About these data: all values are estimated by a machine-learned model of the named method and are neither calculated nor measured. Some random noise has been added.

Within ML-HSE06, the binding energy (cost of moving the two defects far apart, all species neutral) for substitutional Na on the In site paired with interstitial Mo at nearest-neighbour distance in zinc-blende InP comes to 2.42 eV.
When the nearest-neighbour pair of a single Cu adatom and the Cr adatom in monolayer WS2 is treated with ML-HSE06, the neutral-pair binding energy is about 1.7 eV.
ML-HSE06 predicts the neutral-pair binding energy for a vacant O site in polar orthorhombic HfO2 after capturing the B interstitial to be 0.93 eV.
The ML-HSE06 value of the complex binding energy (sum of the two neutral formation energies minus that of the neutral pair) for the product of an interstitial W atom falling into the Ce monovacancy in fluorite CeO2 is 8.1 eV.
The pair binding energy (neutral charge states, negative if unbound) obtained with ML-HSE06 for the first-neighbour pair formed by one Bi atom in place of a host Zr atom and the Ti_i defect in monoclinic ZrO2 is about 2.2 eV.
Within ML-HSE06, the binding energy (cost of moving the two defects far apart, all species neutral) for a defect pair in SiC (F-43m) with one Cr atom in an interstitial position next to an interstitial Cr atom comes to about 2.8 eV.
Applied to TiO2 (I41/amd) with interstitial Sc sitting right next to the Cr interstitial, ML-HSE06 gives the neutral complex binding energy as about -0.3 eV.
